Properties predicted by machine learning for real and hypothetical materials

ML-r2SCAN gives GaCuTe2Pd5Pb [P4mm] a ρλ of 17.2 ×10⁻¹⁶ Ω m².

ML-r2SCAN predicts that HgPdCa [Pnma] has a ρλ of 17.2 ×10⁻¹⁶ Ω m².

ML-r2SCAN gives CuRh2Pt [Fm-3m] a ρλ of 6.28 ×10⁻¹⁶ Ω m².

ML-r2SCAN gives Sb3Rh4In [R-3m] a ρλ of 14.7 ×10⁻¹⁶ Ω m².